Properties predicted by machine learning for known or invented materials (not calculations)

At the ML-r2SCAN meta-GGA level, Li4Ag4Au in I4/mmm shows a Drude plasma energy ħΩ_p of 6.39 eV.
According to ML-r2SCAN meta-GGA, Ag8As in I4/mmm has a Drude plasma energy ħΩ_p of 5.25 eV.
At the ML-r2SCAN meta-GGA level, Fe4Pd in I4/m shows a Drude plasma energy ħΩ_p of 6.12 eV.
At the ML-r2SCAN meta-GGA level, BaIr2GeP in Pma2 shows a Drude plasma energy ħΩ_p of 3.30 eV.
According to ML-r2SCAN meta-GGA, Hf3GaB in Pm-3m has a Drude plasma energy ħΩ_p of 3.41 eV.
At the ML-r2SCAN, from the Fermi surface level, Zr8C2B3 in C2/m shows an average unscreened plasma frequency of 2.47 eV.
According to ML-r2SCAN meta-GGA, Y2Ag3 in I4/mmm has a Drude plasma energy ħΩ_p of 4.05 eV.
According to ML-r2SCAN+rVV10, Ni3AsPt4Se18 in P-43m has a Drude plasma energy ħΩ_p of 1.89 eV.
At the ML-r2SCAN meta-GGA level, ErZnSb2 in Immm shows a Drude plasma energy ħΩ_p of 4.68 eV.
According to ML-r2SCAN meta-GGA, LaAl2Sb in P4/mmm has a Drude plasma energy ħΩ_p of 5.77 eV.
At the ML-r2SCAN meta-GGA level, Cu9Ni21S28 in P3m1 shows a Drude plasma energy ħΩ_p of 1.65 eV.
According to ML-r2SCAN meta-GGA, MnFeIr9Rh in Immm has a Drude plasma energy ħΩ_p of 4.24 eV.
According to ML-r2SCAN meta-GGA, Hf2Zn2P3 in Cmcm has a Drude plasma energy ħΩ_p of 3.42 eV.
At the ML-r2SCAN meta-GGA level, Sr4Y3Al5Si3Ge2 in Cmcm shows a Drude plasma energy ħΩ_p of 1.96 eV.
At the ML-r2SCAN meta-GGA level, ZrMnZn2 in P4/mmm shows a Drude plasma energy ħΩ_p of 3.83 eV.
At the ML-r2SCAN meta-GGA level, TiNbV3As5C in P-43m shows a Drude plasma energy ħΩ_p of 2.10 eV.
At the ML-r2SCAN meta-GGA level, Li3Th2Sc6Tl3Zn12Ga3 in P4/mmm shows an unscreened plasma frequency ω_p from the r²SCAN functional of 3.19 eV.
According to ML-r2SCAN meta-GGA, W2Co in I4/mcm has a Drude plasma energy ħΩ_p of 3.68 eV.
At the ML-r2SCAN meta-GGA level, Y3Rh3Zn in Cmcm shows a Drude plasma energy ħΩ_p of 3.09 eV.
According to ML-r2SCAN meta-GGA, Ag6Ga8Sn in R-3 has a Drude plasma energy ħΩ_p of 5.51 eV.
At the ML-r2SCAN meta-GGA level, Rb3AgCd2F9 in P-3m1 shows a Drude plasma energy ħΩ_p of 0.92 eV.
According to ML-r2SCAN meta-GGA, LaFe4Ga8 in I4/mmm has a Drude plasma energy ħΩ_p of 3.53 eV.
According to ML-r2SCAN meta-GGA, Y2PtIn in P4/mmm has a Drude plasma energy ħΩ_p of 4.63 eV.
At the ML-r2SCAN meta-GGA level, Pd5Zr2P in I4/mmm shows a Drude plasma energy ħΩ_p of 3.11 eV.